Estimated by a model fitted to DFT

Within ML-predicted r2SCAN+rVV10, Fm-3m TaN(100) on P6/mmm LaCu2(10-11) is found to have a work of separation of 1.95 J/m².
Within ML-predicted r2SCAN+rVV10, a Pbcn Mo2C (010)/Cmc2_1 Gd3GaO6 (110) junction (remark: this method failed a lab check: work of separation) is found to have a work of separation of 1.91 J/m².
Ti (0001)/delafossite-structured PtCoO2 (01−12) was studied in ML-predicted r2SCAN+rVV10 (remark: this method has passed no lab check, and failed one on pairs that react), where its work of separation equals 5.17 J/m².
an Im-3m W (111)/Cmcm CsCuO (010) junction was studied in ML-predicted r2SCAN+rVV10 (remark: this method failed a lab check: work of separation), where its work of separation equals 0.9 J/m².
a R-3m PtCoO2 (01-12)/Pm-3m SmRh (110) junction was studied in ML-predicted r2SCAN+rVV10, where its work of separation equals 3.08 J/m².
Within ML-predicted r2SCAN+rVV10, a Fm-3m Ni (100)/I4/mcm Ta5Ge3 (110) junction is found to have a work of separation of 5.05 J/m².
K (110)/Al-terminated 211 MAX-structured Nb2AlC (0001) was studied in ML-predicted r2SCAN+rVV10 (remark: this method has passed no lab check, and failed one on pairs that react), where its work of separation equals 0.93 J/m².
an I4/mmm ZrH2 (101)/P-3m1 ZrSe2 (0001) junction was studied in ML-predicted r2SCAN+rVV10 (remark: this method failed a lab check: work of separation), where its work of separation equals 0.8 J/m².
P21/m MoTe2(001) on P63/mmc Hf(10-10) was studied in ML-predicted r2SCAN+rVV10, where its work of separation equals 1.71 J/m².
Within ML-predicted r2SCAN+rVV10, a R-3m PtCoO2 (01-12)/P4/nmm PrOBr (001) junction (remark: this method failed a lab check: work of separation) is found to have a work of separation of 0.43 J/m².
Within ML-predicted r2SCAN+rVV10, Sr(111) on Mo2N(001) (anti-anatase structure) (remark: this method has passed no lab check, and failed one on pairs that react) is found to have a work of separation of 1.7 J/m².
Fm-3m Al(111) on Cmcm NiB(111) was studied in ML-predicted r2SCAN+rVV10, where its work of separation equals 2.55 J/m².
an I4/mmm NbPd3 (001)/P-3m1 ZrSe2 (0001) junction was studied in ML-predicted r2SCAN+rVV10 (remark: this method failed a lab check: work of separation), where its work of separation equals 1.49 J/m².
a P6/mmm CoSn (20-21)/Pnma Cr3C (001) junction was studied in ML-predicted r2SCAN+rVV10, where its work of separation equals 4.16 J/m².
a Pm-3m BaNbO3 (100)/Fd-3m PrPt2 (111) junction was studied in ML-predicted r2SCAN+rVV10, where its work of separation equals 2.42 J/m².
Ba (110)/cubic perovskite-structured KMgF3 (110) was studied in ML-predicted r2SCAN+rVV10 (remark: this method failed a lab check: a work of adhesion's change between two substrates), where its work of separation equals 0.51 J/m².